Properties predicted by machine learning for known or invented materials:

With ML-r²SCAN, we obtain for Co1 Cr2 Ni2 Rh1 S8 (#69) a vibrational contribution to the free energy at 100 K of 44 meV/atom.

Calculations on Ca1 O24 Pt3 Se6 (#146) with ML-r²SCAN yield a vibrational contribution to the free energy at 100 K of 73 meV/atom.

Calculations on Ba1 Ge3 Se4 (#6) with ML-r²SCAN+rVV10 yield a vibrational contribution to the free energy at 100 K of 16 meV/atom.

Calculations on Cs4 Cu3 F10 (#2) with ML-r²SCAN+U yield a vibrational contribution to the free energy at 100 K of 31 meV/atom.

With ML-r²SCAN+rVV10, we obtain for Ag1 Au1 Ga2 Se4 (#82) a vibrational contribution to the free energy at 100 K of 16 meV/atom.

Calculations on Ba2 Co1 O12 Sc6 (#148) with ML-r²SCAN+U yield a vibrational contribution to the free energy at 100 K of 60 meV/atom.

With ML-r²SCAN, we obtain for Er3NiAl3Pt2 (P-62m) a vibrational contribution to the free energy at 100 K of 24 meV/atom.

Calculations on CoAs2F12 (P4/m) with ML-r²SCAN+U+rVV10 yield a vibrational contribution to the free energy at 100 K of 62 meV/atom.

With ML-r²SCAN, we obtain for Gd3 La1 O6 (#36) a vibrational contribution to the free energy at 100 K of 49 meV/atom.

Calculations on Ac4Be3O9 (R3) with ML-r²SCAN yield a vibrational contribution to the free energy at 100 K of 65 meV/atom.

Calculations on Ba2 Bi2 Mg1 (#72) with ML-r²SCAN+rVV10 yield a vibrational contribution to the free energy at 100 K of 7 meV/atom.

With ML-r²SCAN, we obtain for MgRh2Se4 (Fd-3m) a vibrational contribution to the free energy at 100 K of 31 meV/atom.

Calculations on Lu1 O2 Pd1 S4 Ta1 (#6) with ML-r²SCAN yield a vibrational contribution to the free energy at 100 K of 45 meV/atom.

Calculations on Gd4 Mg3 O9 (#146) with ML-r²SCAN yield a vibrational contribution to the free energy at 100 K of 56 meV/atom.

With ML-r²SCAN, we obtain for Al5 Ga1 Lu4 O14 (#166) a vibrational contribution to the free energy at 100 K of 73 meV/atom.

Calculations on Fe2 O3 Sr1 (#65) with ML-r²SCAN yield a vibrational contribution to the free energy at 100 K of 50 meV/atom.